Estimated by a model fitted to DFT

HfZrO4 (space group Pc), nearest-neighbor pair of gallium in place of one zirconium atom and substitutional bromine on the oxygen sublattice, an ordered alloy / surrogate HSE06 / energy lowering upon pairing, Br_O(+1) + Ga_Zr(-1) → Br_O–Ga_Zr(0) 1.19 eV
monoclinic Ga2O3, complex of F substituting for O and an extra, interstitial Li atom / surrogate HSE06 / binding energy for F_O(+1) + Li_i(+1) → F_O–Li_i(+2) -0.39 eV
alpha-Al2O3, Y_Al substitutional defect and interstitial Li on neighbouring sites / ML-estimated HSE06 / energy released by the reaction Y_Al(0) + Li_i(+1) → Y_Al–Li_i(+1) 0.13 eV
m-ZrO2, 1NN complex of an extra Li atom between lattice sites with a single Li interstitial / ML-HSE06 / binding energy, neutral complex from neutral partners 0.56 eV
wurtzite ZnO (space group P63mc), complex of interstitial K and Ga occupying one O site at nearest-neighbour separation / estimated HSE06 / fixed-charge binding energy (q = +4) -0.99 eV
zinc-blende SiC, Lu occupying one C site directly beside interstitial Be / ML-estimated HSE06 / binding energy with pair and constituents neutral 2.52 eV
zinc-blende ZnTe, Cu substituting for Zn in the first coordination shell of the F-on-Te substitution / ML-predicted HSE06 / binding energy (positive if they attract) (Fermi level at mid-gap) 0.67 eV
bixbyite In2O3, La-on-In substitution and Al at a site normally held by In on neighbouring sites / ML-HSE06 / binding energy with the Fermi level at the conduction band's bottom 0.16 eV
rutile GeO2 (space group P42/mnm), lithium in place of one germanium atom paired with a germanium vacancy / surrogate HSE06 / pair binding energy at total charge -5 -0.79 eV
wurtzite GaN (space group P63mc), La on Ga's site next to Re on Ga's site / ML-predicted HSE06 / complex binding energy for total charge +2 0.3 eV
diamond, complex of a Fe_C substitution and an extra, interstitial C atom / ML-HSE06 / binding energy (positive if they attract) (Fe_C(-1) + C_i(0) → Fe_C–C_i(-1)) 4 eV
bixbyite Sc2O3, Hf at a Sc site next to interstitial Fe / estimated HSE06 / energy lowering upon pairing, Hf_Sc(+1) + Fe_i(+2) → Hf_Sc–Fe_i(+3) -0.47 eV
rock-salt MgO, nearest-neighbor pair of Ge in place of one Mg atom and a Ge atom occupying a Mg site / surrogate HSE06 / binding energy when E_F lies at the valence band's top -1.49 eV
bixbyite Y2O3, Ti at a site normally held by Y and substitutional Ag on the Y site side by side / ML-HSE06 / binding energy of the complex formed via Ag_Y(-1) + Ti_Y(+1) → Ag_Y–Ti_Y(0) 0.72 eV
wurtzite AlN, single N interstitial directly beside the Ta-on-Al substitution / surrogate HSE06 / binding energy (positive if they attract) (Ta_Al(+2) + N_i(-1) → Ta_Al–N_i(+1)) 2.47 eV
zinc-blende GaAs, one C atom in place of a host As atom with a single Co interstitial as its nearest neighbour / ML-HSE06 / binding energy (positive if they attract) (between neutral defects) 1.82 eV
molybdenite (MoS2) (space group P63/mmc), Be_Mo-Ta_Mo complex / estimated HSE06 / charge-conserving binding energy for Be_Mo(0) + Ta_Mo(-1) → Be_Mo–Ta_Mo(-1) 0.27 eV
zinc-blende SiGe, single B atom replacing Si paired with Ag substituting for Si at nearest-neighbour distance, an ordered alloy / ML-predicted HSE06 / complex binding energy, Ag_Si(+1) + B_Si(-1) → Ag_Si–B_Si(0) 0.42 eV
polar orthorhombic HfO2, H interstitial directly beside C occupying one Hf site / ML-HSE06 / binding energy of the pair in charge state +1 1.41 eV
anatase TiO2, substitutional P on the Ti sublattice paired with Se substituting for O / ML-predicted HSE06 / stabilization energy of the pair in P_Ti(+1) + Se_O(+6) → P_Ti–Se_O(+7) 0.44 eV
fluorite CeO2, nearest-neighbor pair of a N_i interstitial and an extra, interstitial H atom / surrogate HSE06 / binding energy of the pair in charge state +2 0.44 eV
2H-WSe2, nearest-neighbour pair of the W monovacancy and Zr at a site normally held by W / ML-estimated HSE06 / binding energy evaluated at mid-gap 0.69 eV
β-Si3N4, P substituting for N next to the C_Si substitutional defect / ML-HSE06 / fixed-charge binding energy for C_Si(+1) + P_N(+2) → C_Si–P_N(+3) 2.9 eV
A-type La2O3, Mg on La's site next to Sr on La's site / ML-estimated HSE06 / charge-conserving binding energy for Mg_La(+1) + Sr_La(-1) → Mg_La–Sr_La(0) 0.59 eV
rutile SnO2 (space group P42/mnm), C_Sn substitution beside an aluminum atom occupying a tin site / surrogate HSE06 / binding energy with the Fermi level at mid-gap 0.3 eV
alpha-quartz SiO2 (space group P3221), nearest-neighbour configuration of Zr on the Si sublattice and the Cu_Si substitutional defect / ML-predicted HSE06 / neutral complex dissociation energy 0.76 eV
CaF2 (space group Fm-3m), nearest-neighbor pair of substitutional strontium on the calcium sublattice and substitutional lutetium on the calcium sublattice / estimated HSE06 / defect-pair binding energy for Lu_Ca(+1) + Sr_Ca(+1) → Lu_Ca–Sr_Ca(+2) -0.19 eV
zinc-blende InP (space group F-43m), nearest-neighbor pair of an I_P substitution and As in place of one In atom / surrogate HSE06 / charge-conserving binding energy for As_In(0) + I_P(0) → As_In–I_P(0) 0.95 eV
diamond cubic Si, Ag replacing a Si atom paired with S substituting for Si / ML-predicted HSE06 / binding energy (positive if they attract) (Ag_Si(0) + S_Si(+2) → Ag_Si–S_Si(+2)) 1.42 eV
zinc-blende GaP (space group F-43m), nearest-neighbor pair of a C_i interstitial and Ca replacing a Ga atom / ML-estimated HSE06 / charge-conserving binding energy for Ca_Ga(-1) + C_i(+2) → Ca_Ga–C_i(+1) 1.28 eV
zinc-blende CdTe, Ba_Cd-F_Te pair / ML-estimated HSE06 / binding energy (positive if they attract) (Ba_Cd(0) + F_Te(+1) → Ba_Cd–F_Te(+1)) 0.76 eV